* CaTl on amorphous HfO2: ML-DFT-r2SCAN (remark: a learned potential made the glass) unrelaxed work of separation 2.4 J/m²
* a-S0.74Ge0.2Al0.06: an ML model of a learned potential density 2.3 g/cm³
* C8H10N6O5 [P21]: ML-DFT-r2SCAN static dielectric constant 4.3
* a-Bi0.49Si0.35Nb0.16O1.84: ML-DFT-r2SCAN (remark: a learned potential made the glass) static dielectric constant 18
* Sn0.0625Ge0.9375–Cd0.9375Zn0.0625Se heterointerface, (001) orientation, at the in-plane lattice constant of InP: ML-HSE06 + spin-orbit coupling (remark: this method failed a lab check) hole barrier from the first layer into the second 1.3 eV
* iridium ditelluride/single-layer platinum ditelluride junction: ML-r²SCAN+rVV10 unrelaxed work of separation 0.5 J/m²
* cubic indium phosphide (110)/monoclinic arsenic telluride (201) interface: ML-r²SCAN+rVV10 (remark: this method failed a lab check) work of separation 0.3 J/m²
* Na2InF5 [Cmcm]: ML-DFT-HSE06 predicted band gap 7.0 eV
* MgIn2SnP4 [I-42m], (001) facet, from the bulk band edges: ML-r²SCAN+rVV10 ionization energy 5.2 eV
* Mg3Se2S [P41]: ML-DFT-HSE06 electronic permittivity 4.1
* RbLiZrTe3 [P21/m]: ML-r²SCAN+rVV10 hole mass 0.6 m_e
* Zr3GaN [Cmcm]: ML-DFT-r2SCAN bulk modulus 153 GPa
* aluminum antimonide–Al0.75Ga0.25As0.25Sb0.75 heterointerface, (001) orientation, at the in-plane lattice constant of AlSb: ML-HSE06 + spin-orbit coupling (remark: this method failed a lab check) hole barrier from the first layer into the second -0.1 eV
* Mg2CdTe3 [Cc]: ML-DFT-r2SCAN static dielectric constant 8
* BiCuPtS3 [P212121], at 300 K: ML-DFT-r2SCAN isotopically pure lattice thermal conductivity 2.7 W/(m K)
* Fe3Nb12SiO36 [P1], (010) facet: ML-DFT-r2SCAN surface energy 0.9 J/m2
* Sr6Mg13Sb13 [P-3]: ML-DFT-r2SCAN formation energy -0.9 eV/atom
* Na4As2S5 [Cm]: ML-r²SCAN+rVV10 formation energy -0.9 eV/atom
* TbTaO4 [C2/c], (010) surface: ML-DFT-r2SCAN (remark: 4f levels left out) ionization energy 7.8 eV
* NiPd2Zn [I4/mmm], Pd–Zn antisite pair, charge: 0: ML-DFT-r2SCAN energy to exchange two nearby atoms 0.5 eV
* amorphous As53Sn3Te44: ML-r²SCAN with HSE06's shift (remark: a learned potential made the glass; this method failed a lab check) predicted Tauc gap 0.6 eV
* Na2LiTlF6 [R3]: ML-r²SCAN+rVV10 mean electron effective mass 0.9 m_e
* silver(I) cyanate [R3m]: ML-DFT-HSE06 predicted band gap 4.1 eV
* Ge0.1875Si0.8125–germanium heterointerface, (110) orientation, at the in-plane lattice constant of Si0.5Ge0.5: ML-HSE06 + spin-orbit coupling (remark: this method failed a lab check) electron barrier from the first layer into the second 0.3 eV